Values estimated by a neural network for known or invented materials (not first-principles results):

C7H9NO4S (space group P-1) | ML-r2SCAN+rVV10 | hole mass 7.8 m_e
pyrite-type magnesium peroxide, Mg vacancy (V_Mg) diffusion, ion charge: 2, path: the easiest | ML-HSE06 on a learned potential's paths | migration barrier 1.85 eV
CsH(100) (Fm-3m)/GeSe(100) (Pnma) interface | ML-r2SCAN+rVV10 with HSE06 band edges | valence offset (film less substrate) 0.35 eV
MgPd(110) (Pm-3m) contact to Te3SeO8(001) (P-1) | ML-r2SCAN+rVV10 with HSE06 band edges (remark: this method failed a lab check) | electron barrier 0.83 eV
amorphous As25Sb13Si10Te45S7 | ML-r2SCAN+D3 (remark: a learned potential made the glass) | formation energy 0.01 eV/atom
Ca2In2O5 (space group C2/m), Mn on In's site | ML-r2SCAN with HSE06 band edges (remark: further charges may be stable) | transition level above valence band (+1/0) 1.74 eV
amorphous Hf0.9Ti0.1O2 on Ge | ML-r2SCAN with hybrid band edges, after melting in r2SCAN (remark: this method failed a lab check) | electron barrier 2.29 eV
Ti3Cu2Bi (space group P4/mmm) | ML-r²SCAN | bulk modulus 101 GPa